# Properties predicted by machine learning for real and hypothetical materials (not first-principles results)

Calculations on melt-quenched amorphous 47.1La$_{2}$O$_{3}$-25SiO$_{2}$-19.1MgO-8.8TiO$_{2}$ (mol%) with ML-r2SCAN meta-GGA (remark: a learned potential made the glass) yield a formation energy per atom of -3.43 eV/atom. With ML-r2SCAN meta-GGA, we obtain for melt-quenched amorphous 71.8SiO$_{2}$-14.1Y$_{2}$O$_{3}$-14.1La$_{2}$O$_{3}$ (mol%) (remark: a learned potential made the glass) a formation energy per atom of -3.32 eV/atom. Calculations on melt-quenched amorphous Si$_{0.34}$Al$_{0.33}$Ti$_{0.33}$O$_{1.138}$N$_{0.465}$ with ML-r2SCAN meta-GGA (remark: a learned potential made the glass) yield a formation energy per atom of -2.42 eV/atom. Calculations on amorphous As93Sc7 oxide with ML-r2SCAN meta-GGA (remark: a learned potential made the glass) yield a formation energy per atom of -1.89 eV/atom. Calculations on melt-quenched amorphous Ge$_{17}$Al$_{21}$Te$_{48}$Se$_{14}$ with ML-r2SCAN+D3 (remark: a learned potential made the glass) yield a formation energy per atom of -0.27 eV/atom. Calculations on amorphous Sb90Sc10 oxynitride with 8% N with ML-r2SCAN meta-GGA (remark: a learned potential made the glass) yield a formation energy per atom of -1.69 eV/atom. With ML-r2SCAN+D3, we obtain for melt-quenched amorphous As$_{28}$Ge$_{16}$Mg$_{7}$Se$_{30}$Sb$_{19}$ (remark: a learned potential made the glass) a formation energy per atom of -0.15 eV/atom. With ML-r2SCAN meta-GGA, we obtain for melt-quenched amorphous 73SrO-27SiO$_{2}$ (mol%) (remark: a learned potential made the glass) a formation energy per atom of -3.12 eV/atom. With ML-r2SCAN meta-GGA, we obtain for melt-quenched amorphous 83SiO$_{2}$-8.8Ta$_{2}$O$_{5}$-8.2La$_{2}$O$_{3}$ (mol%) (remark: a learned potential made the glass) a formation energy per atom of -3.03 eV/atom. Calculations on amorphous Ge40As19Te31Se10 with ML-r2SCAN+D3 (remark: a learned potential made the glass) yield a formation energy per atom of 0.05 eV/atom. With ML-r2SCAN meta-GGA, we obtain for amorphous Mg oxynitride with 23% N (remark: a learned potential made the glass) a formation energy per atom of -2.11 eV/atom. With ML-r2SCAN meta-GGA, we obtain for melt-quenched amorphous Si$_{0.62}$Sc$_{0.17}$La$_{0.11}$Al$_{0.1}$O$_{1.294}$N$_{0.344}$ (remark: a learned potential made the glass) a formation energy per atom of -2.72 eV/atom. With ML-r2SCAN meta-GGA, we obtain for melt-quenched amorphous 69SiO$_{2}$-31MgO (mol%) (remark: a learned potential made the glass) a formation energy per atom of -2.91 eV/atom. With ML-r2SCAN+D3, we obtain for melt-quenched amorphous Ge$_{25}$Si$_{5}$As$_{5}$S$_{53}$Se$_{12}$ (remark: a learned potential made the glass) a formation energy per atom of -0.27 eV/atom. Calculations on amorphous Si88Al8Ti4 oxide with ML-r2SCAN meta-GGA (remark: a learned potential made the glass) yield a formation energy per atom of -2.94 eV/atom. Calculations on amorphous Si35S58Se7 with ML-r2SCAN+D3 (remark: a learned potential made the glass) yield a formation energy per atom of -0.59 eV/atom. With ML-r2SCAN meta-GGA, we obtain for amorphous Si58La42 oxynitride with 20% N (remark: a learned potential made the glass) a formation energy per atom of -2.90 eV/atom. With ML-r2SCAN+D3, we obtain for melt-quenched amorphous Si$_{29}$Te$_{71}$ (remark: a learned potential made the glass) a formation energy per atom of 0.02 eV/atom. With ML-r2SCAN+D3, we obtain for amorphous Ge8Sb9Te75Se8 (remark: a learned potential made the glass) a formation energy per atom of 0.05 eV/atom. Calculations on amorphous Ta48Si40Ti12 oxynitride with 28% N with ML-r2SCAN meta-GGA (remark: a learned potential made the glass) yield a formation energy per atom of -2.33 eV/atom. With ML-r2SCAN meta-GGA, we obtain for amorphous Mg56Si29Sc15 oxide (remark: a learned potential made the glass) a formation energy per atom of -3.04 eV/atom. Calculations on amorphous Sb15As11S61Te13 with ML-r2SCAN+D3 (remark: a learned potential made the glass) yield a formation energy per atom of -0.04 eV/atom. With ML-r2SCAN meta-GGA, we obtain for melt-quenched amorphous 50ZnO-34MgO-16SiO$_{2}$ (mol%) (remark: a learned potential made the glass) a formation energy per atom of -2.35 eV/atom. Calculations on melt-quenched amorphous Se$_{5}$Ga$_{10}$S$_{58}$Te$_{27}$ with ML-r2SCAN+D3 (remark: a learned potential made the glass) yield a formation energy per atom of -0.09 eV/atom.